ML estimates for known or invented materials.

According to ML-r²SCAN+rVV10 with HSE06 band edges, the BaO(100)/SrSi6N8(100) interface has a valence band lineup (BaO measured from SrSi6N8) of -0.2 eV. At the ML-r²SCAN+rVV10 with HSE06 band edges level, the Gd2Ti2O7(100)/ScTaO4(010) interface (remark: 4f levels left out) shows a valence band lineup (Gd2Ti2O7 measured from ScTaO4) of -0.2 eV. At the ML-r²SCAN+rVV10 with HSE06 band edges level, the Li2ZrF6(10-10)/orthorhombic perovskite BaTiO3(100) interface shows a valence band lineup (Li2ZrF6 measured from BaTiO3) of -3.4 eV. At the ML-r²SCAN+rVV10 with HSE06 band edges level, the AlGa3N4(010) [wurtzite (11-20)]/RbO(011) interface, coincidence cell 2 shows a valence band lineup (AlGa3N4 measured from RbO) of -1.9 eV. At the ML-r²SCAN+rVV10 with HSE06 band edges level, R-3c Ga2O3(01-12) on C2/c BiO2(111) shows a valence band lineup (Ga2O3 measured from BiO2) of -0.2 eV. According to ML-r²SCAN+rVV10 with HSE06 band edges, the rhombohedral MoS2(0001)/BaPdS2(010) interface, coincidence cell 2 has a valence band lineup (MoS2 measured from BaPdS2) of -0.5 eV. According to ML-r²SCAN+rVV10 with HSE06 band edges, the PbS(100)/ScAuSn(110) interface has a valence band lineup (PbS measured from ScAuSn) of -0.9 eV. According to ML-r²SCAN+rVV10 with HSE06 band edges, the MgGeN2(100)/CuAlS2(110) interface has a valence band lineup (MgGeN2 measured from CuAlS2) of -1.0 eV.